Properties predicted by machine learning for real and hypothetical materials (not first-principles results):

ML-r²SCAN+rVV10 predicts that glassy titanium-aluminum-arsenic (42 at.% Ti, 12 at.% Al and 46 at.% As) (remark: a learned potential made the glass) has a density (d) of 4.88 g cm⁻³. ML-r²SCAN+rVV10 gives glassy gallium-germanium-tellurium (18 at.% Ga, 53 at.% Ge and 29 at.% Te) (remark: a learned potential made the glass) a density (d) of 5.38 g cm⁻³. ML-r²SCAN+rVV10 gives glassy Al26La17.4O39.6N17 (remark: a learned potential made the glass) a density (d) of 4.73 g cm⁻³. ML-r²SCAN+rVV10 gives glassy Hf23.2Ta7Mg3O66.8 (remark: a learned potential made the glass) a density (d) of 8.84 g cm⁻³.